Neural-network predictions for possibly hypothetical materials (not calculations):

Within ML-DFT-r2SCAN, SiMgPdZn₂ (Imm2) is found to have a plasma frequency ωp of 5.94 eV.
Zn₇Be₆Mg₃K₆Te₁₉ (P6₃mc) was studied in ML-r2SCAN and r2SCAN+rVV10, where its ion-clamped dielectric constant equals 6.15.
ML ZrS₂ on a TiTe₂ electrode was studied in ML-r2SCAN+rVV10 with HSE06 band edges (remark: this method failed a lab check), where its Schottky barrier to the conduction band equals 0.28 eV.
ScGa2Al6 (C2/m) was studied in ML-DFT-r2SCAN, where its formation enthalpy equals -0.14 eV atom⁻¹.
an a-La₀.₈Hf₀.₂O₁.₆ gate dielectric on ML MoS₂ was studied in ML-r2SCAN with hybrid band edges (remark: a learned potential made the glass; this method failed a lab check), where its electron tunneling barrier equals 3.69 eV.
Al₄YGd (F4̄3m) was studied in ML-DFT-r2SCAN, where its G equals 65 GPa.
Within ML-r2SCAN0, Ca₂Li₃SbO₆ (C2/m) is found to have an ion-clamped dielectric constant of 3.00.
the Ga₈Ge(001) surface (Fmmm) was studied in ML-DFT-r2SCAN, where its surface energy γ equals 0.43 J/m^2.